A fitted model's guesses for materials that may not exist:

ML-r²SCAN with HSE06 band edges run on ZnSiAsP (space group No. 24), point defect Na(Zn), growth conditions giving the lowest defect formation energy (remark: further charges may be stable) finished: energy of defect formation with the Fermi level at the gap centre = 1.3 eV
ML-r²SCAN+rVV10 with HSE06 band edges run on Zn2CdS3 (space group Cc), Cd on S's site, in the growth that favours it most (remark: further charges may be stable) finished: energy of defect formation with the Fermi level at the gap centre = 2.3 eV
ML-r²SCAN with HSE06 band edges run on Zn₃BeS₄ (space group No. 121), point defect Li(Be), growth conditions giving the lowest defect formation energy (remark: further charges may be stable) finished: energy of defect formation with the Fermi level at the gap centre = -0.3 eV
ML-r²SCAN+rVV10 with HSE06 band edges run on YSbS₃ (space group No. 11), point defect Mg(S), growth conditions giving the lowest defect formation energy (remark: further charges may be stable) finished: energy of defect formation with the Fermi level at the gap centre = 2.6 eV
ML-r²SCAN with HSE06 band edges run on Lu₂Zr₄O₁₁ (space group No. 15), point defect Lu(Zr), growth conditions giving the lowest defect formation energy (remark: further charges may be stable) finished: energy of defect formation with the Fermi level at the gap centre = -0.2 eV
ML-r²SCAN with HSE06 band edges run on BiAl₂S₄ (space group No. 126), point defect O(S), growth conditions giving the lowest defect formation energy (remark: further charges may be stable) finished: energy of defect formation with the Fermi level at the gap centre = 1.1 eV
ML-r²SCAN with HSE06 band edges run on ZnTiO₃ (space group No. 161), point defect Hᵢ, growth conditions giving the lowest defect formation energy (remark: further charges may be stable) finished: energy of defect formation with the Fermi level at the gap centre = 0.4 eV
ML-r²SCAN with HSE06 band edges run on monoclinic Y₄Al₂O₉, point defect N(O), growth conditions giving the lowest defect formation energy (remark: further charges may be stable) finished: energy of defect formation with the Fermi level at the gap centre = 1.8 eV
ML-r²SCAN+rVV10 with HSE06 band edges run on CaAl₂Te₄ (space group No. 125), point defect La(Ca), growth conditions giving the lowest defect formation energy (remark: further charges may be stable) finished: energy of defect formation with the Fermi level at the gap centre = -0.2 eV
an ML model of the study of a defect (r²SCAN, against HSE06's band edges, with one trapped carrier's self-interaction removed) run on AgBiW₂O₈ (space group No. 12), point defect N(O) (remark: further charges may be stable) finished: mid-gap defect formation energy in the most favourable chemical-potential limit = 3.3 eV
an ML model of the study of a defect (r²SCAN, against HSE06's band edges) run on Si₃(BO₃)₄ (space group No. 220), point defect Hᵢ (remark: further charges may be stable) finished: mid-gap defect formation energy in the most favourable chemical-potential limit = 1.9 eV
ML-r²SCAN with HSE06 band edges run on K6Sr3Pu3Cd2Sn2F36 (space group I-4m2), F on Pu's site, in the growth that favours it most (remark: further charges may be stable) finished: energy of defect formation with the Fermi level at the gap centre = 4.4 eV